Calculated results with some random noise added

diamond cubic elemental silicon (No. 227), In at a substitutional site by approximate HSE -> trap level Et − Ev (0/−) 0.22 eV